Task: estimate the ML-r2SCAN result for an amorphous SiO$_{2}$/HfO$_{2}$ stack with an oxide layer whose cations are 50% gadolinium and 50% promethium (remark: a learned potential made the glass; this method failed a lab check; the HfO2 is largely crystalline).
Answer: ΔV$_{th}$ -0.508 V

Task: estimate the ML-r2SCAN result for a-SiO$_{2}$/a-HfO$_{2}$ (Pm oxide layer, 10.9×10¹⁴ cations cm⁻²) (remark: a learned potential made the glass; this method failed a lab check; the HfO2 is largely crystalline).
Answer: ΔV$_{th}$ -0.546 V

Task: estimate the ML-r2SCAN result for amorphous SiO2/HfO2 with an oxide layer of 75% B and 25% Al (remark: a learned potential made the glass; this method failed a lab check; the HfO2 is largely crystalline).
Answer: ΔV$_{th}$ -0.107 V

Task: estimate the ML-r2SCAN result for an amorphous SiO$_{2}$/HfO$_{2}$ stack with an oxide layer whose cations are 75% samarium and 25% phosphorus (remark: a learned potential made the glass; this method failed a lab check; the HfO2 is largely crystalline).
Answer: ΔV$_{th}$ -0.427 V

Task: estimate the ML-r2SCAN result for a-SiO$_{2}$/a-HfO$_{2}$ (Ho oxide layer, 10.9×10¹⁴ cations cm⁻²) (remark: a learned potential made the glass; this method failed a lab check; the HfO2 is largely crystalline).
Answer: ΔV$_{th}$ -0.340 V

Task: estimate the ML-r2SCAN result for amorphous SiO2/HfO2 with an oxide layer of 75% U and 25% Lu (remark: a learned potential made the glass; this method failed a lab check; the HfO2 is largely crystalline).
Answer: ΔV$_{th}$ -0.140 V

Task: estimate the ML-r2SCAN result for an amorphous SiO$_{2}$/HfO$_{2}$ stack with an oxide layer whose cations are 75% europium and 25% lanthanum (remark: a learned potential made the glass; this method failed a lab check; the HfO2 is largely crystalline).
Answer: ΔV$_{th}$ -0.465 V

Q: What does ML-r2SCAN give for an amorphous SiO$_{2}$/HfO$_{2}$ stack with an oxide layer whose cations are 75% thorium and 25% neodymium (remark: a learned potential made the glass; this method failed a lab check; the HfO2 is largely crystalline)?
A: The ΔV$_{th}$ is -0.428 V.

Q: What does ML-r2SCAN give for an amorphous SiO$_{2}$/HfO$_{2}$ stack with an oxide layer whose cations are 75% beryllium and 25% barium (remark: a learned potential made the glass; this method failed a lab check; the HfO2 is largely crystalline)?
A: The ΔV$_{th}$ is -0.417 V.

Q: What does ML-r2SCAN give for an amorphous SiO$_{2}$/HfO$_{2}$ stack with an oxide layer whose cations are 50% lithium and 50% samarium (remark: a learned potential made the glass; this method failed a lab check; the HfO2 is largely crystalline)?
A: The ΔV$_{th}$ is -0.702 V.

Q: What does ML-r2SCAN give for an amorphous SiO$_{2}$/HfO$_{2}$ stack with an oxide layer whose cations are 75% thorium and 25% lithium (remark: a learned potential made the glass; this method failed a lab check; the HfO2 is largely crystalline)?
A: The ΔV$_{th}$ is -0.586 V.

Q: What does ML-r2SCAN give for an amorphous SiO$_{2}$/HfO$_{2}$ stack with an oxide layer whose cations are 75% yttrium and 25% praseodymium (remark: a learned potential made the glass; this method failed a lab check; the HfO2 is largely crystalline)?
A: The ΔV$_{th}$ is -0.457 V.